Estimated by a model fitted to DFT

{"compound": "cubic BAs", "space_group": "No. 216", "system": "fluorine incorporated on the arsenic sublattice next to tellurium incorporated on the arsenic sublattice", "method": "surrogate HSE", "Eb ((F_As-Te_As)^× from F_As′ + Te_As^•, positive = bound) [eV]": 1.14}